A fitted model's guesses

1. cubic Bi<sub>4</sub>Ge<sub>3</sub>O<sub>12</sub>(100)/orthorhombic BaI<sub>2</sub>(001) heterojunction: ML-r2SCAN+rVV10 with HSE06 band edges valence offset (film less substrate) -1.36 eV